Surrogate-model predictions for real and hypothetical materials (not calculations):

Calculations on Au₂Sn₂LaCa₂Ba₂ (R3m) with ML-r²SCAN yield a plasma energy in r2SCAN of 1.6 eV. Calculations on CuCo₉Ga₁₆Y₅ (Cmmm) with ML-r²SCAN yield a plasma frequency of 2.4 eV.